Co19Ga8N48 (P-3m1) by ML-r²SCAN+rVV10 → modulus of elasticity in shear 101 GPa